# ML estimates for known or invented materials

ML-r2SCAN run on Mg₃MoN₄ (Pmn2₁), temp. 300 K finished: median speed (heat carriers) = 3.92 km/s
ML-r2SCAN run on BeAu2F8 (P2/m), at 300 K finished: median speed (heat carriers) = 1.50 km/s
ML-r2SCAN run on ThPdSe₂S (P2₁/m), temp. 300 K finished: median speed (heat carriers) = 1.73 km/s
ML-r2SCAN+rVV10 run on Sn₂Pd₄Se₃S₉ (C2/m), temp. 300 K finished: median speed (heat carriers) = 2.44 km/s
ML-r2SCAN run on Y9Bi7As6Se9S6 (P1), at 300 K finished: median speed (heat carriers) = 1.69 km/s
ML-r2SCAN run on Mg2BiIrO6 (R3), at 300 K finished: median speed (heat carriers) = 2.60 km/s
ML-r2SCAN run on Cu₂C₃N₃H₅I₂ (P1̄), temp. 300 K finished: median speed (heat carriers) = 1.61 km/s
ML-r2SCAN run on BaCa₂CuF₈ (P1̄), temp. 300 K finished: median speed (heat carriers) = 2.30 km/s
ML-r2SCAN run on Ca₂NiMoO₆ (P2₁/c), temp. 300 K finished: median speed (heat carriers) = 3.58 km/s
ML-r2SCAN run on Ca₆CdSn(BO₃)₆ (P1̄), temp. 300 K finished: median speed (heat carriers) = 3.17 km/s
ML-r2SCAN run on B₂SeS₂ (I4₁md), temp. 300 K finished: median speed (heat carriers) = 3.60 km/s
ML-r2SCAN run on Li3RuO4 (P2/c), at 300 K finished: median speed (heat carriers) = 3.81 km/s
ML-r2SCAN+rVV10 run on ZnInGaTeS₃ (P1), temp. 300 K finished: median speed (heat carriers) = 2.15 km/s
ML-r2SCAN+rVV10 run on Ga₇S₁₀ (R32), temp. 300 K finished: median speed (heat carriers) = 2.36 km/s
ML-r2SCAN run on La₃TaO₇ (Pnma), temp. 300 K finished: median speed (heat carriers) = 2.46 km/s
ML-r2SCAN+rVV10 run on tetrabromosilane (SiBr₄) (Pbcn), temp. 300 K finished: median speed (heat carriers) = 1.182 km/s